Surrogate-model predictions

rutile TiO2 (P42/mnm), Mo on Ti's site next to interstitial Co
functional: estimated HSE06 hybrid DFT
remark: shallow levels aren't counted
transition level ε(1+/0) measured from the VBM: 3.07 eV

baddeleyite-type HfO₂, B–Si complex (B_Hf–Si_Hf)
functional: ML-predicted HSE06 hybrid DFT
remark: shallow levels aren't counted
transition level ε(3+/2+) measured from the VBM: 0.09 eV

GaN, Y–Zn complex (Y_Ga–Zn_Ga)
functional: surrogate HSE06 hybrid DFT
remark: shallow levels aren't counted
transition level ε(0/1−) measured from the VBM: 0.4 eV

4H-SiC, Cl–N complex (Clᵢ–Nᵢ)
functional: estimated HSE06 hybrid DFT
remark: shallow levels aren't counted
transition level ε(1+/0) measured from the VBM: 0.99 eV

monoclinic Ga₂O₃, As–vacancy complex (As_Ga–V_O)
functional: estimated HSE06 hybrid DFT
remark: shallow levels aren't counted
transition level ε(4+/2+) measured from the VBM: 1.67 eV

MgO, Br–vacancy complex (Br_O–V_Mg)
functional: ML-HSE06 hybrid DFT
remark: shallow levels aren't counted
transition level ε(3+/1+) measured from the VBM: 0.43 eV

c-BN, W–Ni complex (W_B–Niᵢ)
functional: ML-predicted HSE06 hybrid DFT
remark: shallow levels aren't counted
transition level ε(0/1−) measured from the VBM: 4.69 eV

beta-Si₃N₄, Zn–O complex (Zn_Si–Oᵢ)
functional: ML-predicted HSE06 hybrid DFT
remark: shallow levels aren't counted
transition level ε(1−/2−) measured from the VBM: 1.85 eV

AlN, Zr–Mn complex (Zr_Al–Mnᵢ)
functional: ML-HSE06 hybrid DFT
remark: shallow levels aren't counted
transition level ε(3+/2+) measured from the VBM: 1.33 eV

argutite (GeO₂), P–Ni complex (P_O–Niᵢ)
functional: estimated HSE06 hybrid DFT
remark: shallow levels aren't counted
transition level ε(3+/2+) measured from the VBM: 0.86 eV

hexagonal La₂O₃ (P-3m1, #164), N–W complex (N_O–W_La)
functional: ML-estimated HSE06 hybrid DFT
remark: shallow levels aren't counted
transition level ε(2−/3−) measured from the VBM: 4.93 eV

GaSb, C–vacancy complex (C_Ga–V_Sb)
functional: ML-estimated HSE06 hybrid DFT
remark: shallow levels aren't counted
transition level ε(1−/2−) measured from the VBM: 0.67 eV

C (Fd-3m), vacancy of C next to interstitial Mn
functional: estimated HSE06 hybrid DFT
remark: shallow levels aren't counted
transition level ε(1−/2−) measured from the VBM: 5.05 eV

alpha-Al2O3 (R-3c), Li on Al's site next to a vacancy of O
functional: ML-predicted HSE06 hybrid DFT
remark: shallow levels aren't counted
transition level ε(0/1−) measured from the VBM: 4.63 eV

rhombohedral LaAlO3 (R-3c), Zn on La's site next to interstitial H
functional: ML-predicted HSE06 hybrid DFT
remark: shallow levels aren't counted
transition level ε(1+/0) measured from the VBM: 0.38 eV

monoclinic ZrO2 (P21/c), B on Zr's site next to Sr on Zr's site
functional: estimated HSE06 hybrid DFT
remark: shallow levels aren't counted
transition level ε(0/1−) measured from the VBM: 0.92 eV